ML estimates for real and hypothetical materials (not first-principles results)

ML-r2SCAN with HSE06 band edges run on Li3TaO4 (C2/c), Mn on Li's site (remark: further charges may be stable) finished: transition level above valence band (+1/0) = 5.03 eV
ML-r2SCAN with HSE06 band edges run on Zn2TeWO8 (Cm), Zn-on-W antisite (remark: further charges may be stable) finished: transition level above valence band (+1/0) = 1.04 eV
ML-r2SCAN+rVV10 run on bilayer TaPd2Te2 (remark: this method failed a lab check) finished: work of separation = 0.374 J/m²
ML-r2SCAN+rVV10 run on GdCd7Mg8AsTe7Se8 (R3m) finished: shear modulus = 15.0 GPa
ML-r2SCAN+rVV10 run on P42/n Nb3Si(100) on F-43m ZnS(110) (remark: this method failed a lab check) finished: work of separation = 2.11 J/m²
ML-r2SCAN run on potassium barium tantalum oxide (KBa3TaO6) (R-3c) finished: shear modulus = 40.7 GPa
an ML model of the study of a defect (r2SCAN+rVV10, against HSE06's band edges) run on Ca3Y2Sb4 (Pc), La on Ca's site (remark: further charges may be stable) finished: defect's formation energy in mid-gap, under the growth that favours it = 0.08 eV
ML-r2SCAN run on lithium tin sulfide (Li2SnS3) (Cmc2_1), (010) surface finished: surface energy = 0.41 J/m2
ML-r2SCAN run on titanium osmium zinc phosphide (Ti2Os4ZnP) (R-3m) finished: formation energy = -0.43 eV/atom
ML-HSE06 on a learned potential's paths run on calcium zirconate (Pm-3m), O vacancy hopping, ion charge: -2, path: the easiest finished: migration barrier = 0.42 eV
ML-r2SCAN+rVV10 run on intermetallic MgTi4Co5 (R-3m) finished: estimated band gap = 0.00 eV
ML-r2SCAN run on potassium copper gallium phosphide (K2Cu4Ga3P) (P-4m2) finished: plasma frequency = 4.75 eV